Values estimated by a neural network:

a-Ti0.67Ga0.18Hf0.15O1.91 by ML-r²SCAN (remark: a learned potential made the glass) -> low-frequency dielectric constant 24